Rough figures, taken from calculations and perturbed at random.

System: the ML Sb<sub>2</sub>Te<sub>3</sub>/W(111) interface (remark: the sheet didn't stay whole); functional: approximate r2SCAN+rVV10; work of adhesion W<sub>adh</sub> for rigid separation: 4.55 J/m².
In this work, the barrier height for holes going from AlGaN<sub>2</sub> to CaWO<sub>4</sub> for the AlGaN<sub>2</sub>(100) [Pmc2<sub>1</sub>] [wurtzite (11-20)]/CaWO<sub>4</sub>(001) [I4<sub>1</sub>/a] heterojunction at the approximate r2SCAN+rVV10 with HSE06 band edges level is about 1.95 eV.
If you need the upper bound to the energy barrier for migration in three dimensions for Sn migration by the vacancy mechanism in Ga2O3 (C2/m, β-phase, on Ga's site, paired with a vacancy of Ga, charge -2) (remark: r2SCAN's barrier changed by -0.33 eV from the smaller supercell to the larger, so it may not be converged in the cell's size), approximate r²SCAN gives about 4.28 eV.
For the (1-/0) defect level above the top of the valence band for the V<sub>Si</sub>–F<sub>i</sub> complex in zinc blende SiGe (long-range-ordered alloy) (remark: v_Si–F_i(0) can rearrange into a lower defect; v_Si–F_i(-1) can rearrange into a lower defect), the approximate HSE value is 1.1 eV.
Within approximate r2SCAN+rVV10 with HSE06 band edges, the barrier height for electrons going from GeTe to GeSb<sub>2</sub>Te<sub>4</sub> for the GeSb<sub>2</sub>Te<sub>4</sub>(0001) [R-3m]/GeTe(111) [Fm-3m] heterojunction comes to about -0.42 eV.
Here the E(d = 4.52 Å) − E(nearest pair) for q = -2 (lowest found) for the Al<sub>Si</sub>–In<sub>Si</sub> complex in elemental silicon-I is given by approximate r²SCAN as -0.31 eV.
The table lists the approximate r2SCAN+rVV10 work per unit area to separate the interface into two free surfaces for Dy(10-10) [P6<sub>3</sub>/mmc] deposited on NbP(103) [I4<sub>1</sub>md] as about 3.3 J/m².
For the n-type barrier height for the TiSb<sub>2</sub>(112) [I4/mcm]/GeSe(100) [Pnma] contact (remark: this method failed a lab check: a barrier's change between two metals on one substrate), the approximate r2SCAN+rVV10 with HSE06 band edges value is about 0.35 eV.
According to approximate r²SCAN, the activation energy for diffusion for diffusion of Ru-site Zn via Ru vacancies in hcp elemental ruthenium equals about 4.63 eV.
